crystal  space group  system  method  work function Φ [eV]
orthorhombic (NO2)RhF6(010) surface  No. 65  -  ML-r²SCAN+rVV10  6.97
cubic RuCu2Sb(110) surface  No. 225  -  ML-r²SCAN+rVV10  4.76
rhombohedral V6Mg7(01-18) surface  No. 166  -  ML-r2SCAN  3.68
ZnCu  Pm-3m  (100) surface  ML-r2SCAN  4.21
cubic Nb5N6(100) surface  No. 215  -  ML-r2SCAN  3.20
orthorhombic V2CoRh6(311) surface  No. 69  -  ML-r2SCAN  4.83
cubic LiGaGe(110) surface  No. 216  -  ML-r²SCAN+rVV10  3.87
Ta2ZrAl2  P4/mbm  (210) surface  ML-r2SCAN  4.20